Machine-learning estimates for known or invented materials:

Within an ML model of the study of adsorption in HSE06 (starting from r2SCAN's structures), the Pb3Hg9Se8O4 (0 1 0) surface (Pmc21) is found to have an E_ads of CO (HSE06) of -0.12 eV.
Within an ML model of the study of adsorption in HSE06 (starting from r2SCAN's structures), the CNiN (0 0 1) surface (P42/mmc) is found to have an E_ads of CO (HSE06) of -0.51 eV.
The (100) surface of Co3InN (Pm-3m) was studied in ML-RPBE, where its Ead of H using RPBE equals -0.17 eV.
the Ti2SnO6 (0 0 1) surface (C2/m) was studied in ML-RPBE, where its energy of adsorption of OH (GGA-RPBE) equals 1.79 eV.
Within ML-r2SCAN, the RhRu3 (0 0 1) surface (Amm2) is found to have an energy of hydrogen adsorption with the regularized-restored SCAN (r²SCAN) functional of -0.73 eV.
Within an ML model of the study of adsorption in HSE06+D4 (starting from r2SCAN's structures), the RhY2SrO6 (0 1 0) surface (P21/c) is found to have a H2O adsorption energy (HSE06+D4) of -1.26 eV.
the Ag2Ir3 (0001) surface (R-3m) was studied in ML-r2SCAN, where its energy of oxygen adsorption with the regularized-restored SCAN (r²SCAN) functional equals 2.24 eV.
Within ML-RPBE, the (101) surface of NdMn4Si2 (I4/mmm) is found to have an energy of adsorption of CO (GGA-RPBE) of -1.65 eV.
the UTh3C4 (1 1 2) surface (P4/mmm) was studied in ML-RPBE, where its Ead of O using RPBE equals -2.18 eV.
The (0001) surface of Mg3Rh4Ga (R-3m) was studied in an ML model of the study of adsorption in HSE06+D4 (starting from r2SCAN's structures), where its O adsorption energy (HSE06+D4) equals -0.28 eV.
the KTeCN (1 1 2) surface (Pbcm) was studied in an ML model of the study of adsorption in HSE06+D4 (starting from r2SCAN's structures), where its H adsorption energy (HSE06+D4) equals 1.04 eV.
the Cu11Bi10P2S23 (0 0 1) surface (Pm) was studied in an ML model of the study of adsorption in HSE06 (starting from r2SCAN's structures), where its HSE06 ΔE_ads(H) equals -0.40 eV.
the Pd2FrP4 (2 1 1) surface (I4/mmm) was studied in an ML model of the study of adsorption in HSE06 (starting from r2SCAN's structures), where its HSE06 ΔE_ads(O) equals 0.11 eV.
Within an ML model of the study of adsorption in HSE06+D4 (starting from r2SCAN's structures), the Cs2Sc2N3 (3 1 -1) surface (C2/m) is found to have a H adsorption energy (HSE06+D4) of -1.46 eV.
The (113) surface of MgNi2Pt9 (P4/mmm) was studied in ML-RPBE, where its energy of adsorption of OH (GGA-RPBE) equals 0.27 eV.
the WTaB2 (1 0 0) surface (Amm2) was studied in ML-r2SCAN, where its energy of nitrogen adsorption with the regularized-restored SCAN (r²SCAN) functional equals -1.99 eV.